Estimates from a network trained on simulations for possibly hypothetical materials (not simulated directly):

At the ML-DFT-r2SCAN level, Ge and Hg on each other's sites in Hg7Ge [Fm-3m] (charge: 0) shows an energy to exchange two nearby atoms of 0.1 eV.
According to ML-DFT-r2SCAN, a pair of Sn_Ti and Ti_Sn antisite defects in orthorhombic TiSn₂ [Pnma, no. 62] (charge: 0) has an energy to exchange two nearby atoms of 2.2 eV.
According to ML-DFT-r2SCAN, a pair of Os_C and C_Os antisite defects in hexagonal COs₂ [P6₃/mmc, no. 194] (charge: 0) has an energy to exchange two nearby atoms of 5.6 eV.
At the ML-DFT-r2SCAN level, a pair of Rh_Pd and Pd_Rh antisite defects in tetragonal Sc₅Pd₄Rh [P4/mmm, no. 123] (charge: 0) shows an energy to exchange two nearby atoms of 0.0 eV.
At the ML-DFT-r2SCAN level, a pair of Pt_Fe and Fe_Pt antisite defects in cubic FePt [Pm3̄m, no. 221] (charge: 0) shows an energy to exchange two nearby atoms of 0.8 eV.
At the ML-r2SCAN+U level, a pair of Fe_Mg and Mg_Fe antisite defects in triclinic MgFe₂(VO₄)₂ [P1, no. 1] (charge: 0) shows an energy to exchange two nearby atoms of -0.1 eV.
According to ML-DFT-r2SCAN, a pair of Co_Ru and Ru_Co antisite defects in orthorhombic TaCoRuIr [Pmmm, no. 47] (charge: 0) has an energy to exchange two nearby atoms of -0.1 eV.
At the ML-r2SCAN+U level, a pair of Cl_K and K_Cl antisite defects in monoclinic K₂Cr₃Cl₂F₆ [P2₁/c, no. 14] (charge: 0) shows an energy to exchange two nearby atoms of 2.9 eV.
At the ML-DFT-r2SCAN level, Ni and Mo on each other's sites in Mo7Ni6 [R-3m] (charge: 0) shows an energy to exchange two nearby atoms of 0.7 eV.
At the ML-DFT-r2SCAN level, a pair of Cu_Ga and Ga_Cu antisite defects in tetragonal YCuGa₂ [P4/nmm, no. 129] (charge: 0) shows an energy to exchange two nearby atoms of 0.5 eV.
At the ML-DFT-r2SCAN level, a pair of Li_Mg and Mg_Li antisite defects in monoclinic LiMg₂GaS₄ [P2₁/c, no. 14] (charge: 0) shows an energy to exchange two nearby atoms of 0.5 eV.
According to ML-DFT-r2SCAN, Pt and Si on each other's sites in Pt7Si9 [I4/mmm] (charge: 0) has an energy to exchange two nearby atoms of 1.2 eV.
At the ML-DFT-r2SCAN level, a pair of Ti_Mo and Mo_Ti antisite defects in orthorhombic Ti₃MoN₅ [Cmc2₁, no. 36] (charge: 0) shows an energy to exchange two nearby atoms of -0.2 eV.
According to ML-DFT-r2SCAN, a pair of Ti_Ta and Ta_Ti antisite defects in monoclinic TaTi₆InC₆ [C2, no. 5] (charge: 0) has an energy to exchange two nearby atoms of -0.2 eV.
According to ML-DFT-r2SCAN, Te and Zr on each other's sites in Zr3Te3C [Fd-3m] (charge: 0) has an energy to exchange two nearby atoms of 6.0 eV.
According to ML-DFT-r2SCAN, P and S on each other's sites in AgPS3 [P42/mnm] (charge: 0) has an energy to exchange two nearby atoms of 3.4 eV.
At the ML-DFT-r2SCAN level, a pair of Ir_Ru and Ru_Ir antisite defects in hexagonal Ru₅Ir [P6̄2m, no. 189] (charge: 0) shows an energy to exchange two nearby atoms of 0.0 eV.
At the ML-r2SCAN+rVV10 level, a pair of Li_Bi and Bi_Li antisite defects in trigonal LiBiS₂ [P3̄m1, no. 164] (charge: 0) shows an energy to exchange two nearby atoms of 0.7 eV.
At the ML-DFT-r2SCAN level, a pair of P_Zn and Zn_P antisite defects in triclinic Zn₂P₂O₇ [P1̄, no. 2] (charge: 0) shows an energy to exchange two nearby atoms of 4.2 eV.
At the ML-r2SCAN+U level, a pair of Ba_Ni and Ni_Ba antisite defects in monoclinic Ba₃NiO(PO₄)₂ [P2₁/c, no. 14] (charge: 0) shows an energy to exchange two nearby atoms of 3.5 eV.
At the ML-DFT-r2SCAN level, a pair of Ba_Sc and Sc_Ba antisite defects in rhombohedral BaYScZrO₆ [R3, no. 146] (charge: 0) shows an energy to exchange two nearby atoms of 3.9 eV.
According to ML-DFT-r2SCAN, Ni and Sn on each other's sites in NiSn [P6/mmm] (charge: 0) has an energy to exchange two nearby atoms of 2.9 eV.
At the ML-r2SCAN+rVV10 level, Mn and O on each other's sites in Rb3BaMnC2O10 [Imma] (charge: 0) shows an energy to exchange two nearby atoms of 4.6 eV.
According to ML-r2SCAN+rVV10, a pair of Y_Sb and Sb_Y antisite defects in orthorhombic YSb₂ [Cmce, no. 64] (charge: 0) has an energy to exchange two nearby atoms of 2.6 eV.